Estimates for ideal, clean interfaces

We ran ML-r2SCAN+rVV10 on CuAu(101)/Mo<sub>2</sub>C(101) (ζ-Fe2N type) (remark: this method has passed no lab check, and failed one on pairs that react) and found that its work of separation is 2.91 J/m².
When Fm-3m ZrN(100) on Pm-3m BaZrO3(100) is calculated with ML-r2SCAN+rVV10 (remark: this method failed a lab check: work of separation), the work of separation is 1.44 J/m².
We ran ML-r2SCAN+rVV10 on Zn(0001) (P6<sub>3</sub>/mmc)/PdCoO<sub>2</sub>(0001) (R-3m) and found that its work of separation is 4.15 J/m².
We ran ML-r2SCAN+rVV10 on Mg(0001) (P6<sub>3</sub>/mmc)/BaTiF<sub>6</sub>(11-20) (R-3m) (remark: this method failed a lab check: work of separation) and found that its work of separation is 0.48 J/m².
We ran ML-r2SCAN+rVV10 on Mg(0001) on SrF2(110) (fluorite structure) (remark: this method failed a lab check: a work of adhesion's change between two substrates) and found that its work of separation is 0.41 J/m².
We ran ML-r2SCAN+rVV10 on Ba<sub>3</sub>As<sub>2</sub>O<sub>8</sub>(01-12) (R-3m)/Li<sub>2</sub>AgSb(110) (F-43m) and found that its work of separation is 0.8 J/m².
We ran ML-r2SCAN+rVV10 on NdPt<sub>2</sub>(100) (Fd-3m)/ScAl<sub>3</sub>(100) (Pm-3m) and found that its work of separation is 3.23 J/m².
We ran ML-r2SCAN+rVV10 on Cmcm HfTe5(010) on I222 Ag2BaSnS4(010) (remark: this method failed a lab check: work of separation) and found that its work of separation is 0.23 J/m².
When Pt<sub>2</sub>Si(100) (I4/mmm)/Cu<sub>2</sub>MgSiS<sub>4</sub>(010) (Pmn2<sub>1</sub>) is calculated with ML-r2SCAN+rVV10 (remark: this method failed a lab check: work of separation), the work of separation is 1.14 J/m².
We ran ML-r2SCAN+rVV10 on La<sub>2</sub>O<sub>2</sub>Te(101) (I4/mmm)/NaHoS<sub>2</sub>(0001) (R-3m) and found that its work of separation is 1.27 J/m².
We ran ML-r2SCAN+rVV10 on Zr<sub>2</sub>Ni(211) (I4/mcm)/NbN(10-10) (P-6m2) and found that its work of separation is 4.06 J/m².
When TiSe<sub>2</sub>(0001) (P-3m1)/Al<sub>2</sub>O<sub>3</sub>(0001) (R-3c) is calculated with ML-r2SCAN+rVV10 (remark: this method failed a lab check: work of separation), the work of separation is 0.45 J/m².
When Ni<sub>2</sub>In<sub>3</sub>(10-10) (P-3m1)/Hf(0001) (P6<sub>3</sub>/mmc) is calculated with ML-r2SCAN+rVV10, the work of separation is 3.71 J/m².
When Fm-3m Ac(111) on Cmc21 Al4CO4(110) is calculated with ML-r2SCAN+rVV10 (remark: this method failed a lab check: work of separation), the work of separation is 1.52 J/m².
We ran ML-r2SCAN+rVV10 on P6322 Ni3N(11-21) on Pnma TlF3(010) (remark: this method failed a lab check: work of separation) and found that its work of separation is 1.94 J/m².
When HoMg(100) (Pm-3m)/Ca<sub>2</sub>Ga<sub>2</sub>O<sub>5</sub>(110) (Ima2) is calculated with ML-r2SCAN+rVV10 (remark: this method failed a lab check: work of separation), the work of separation is 2.38 J/m².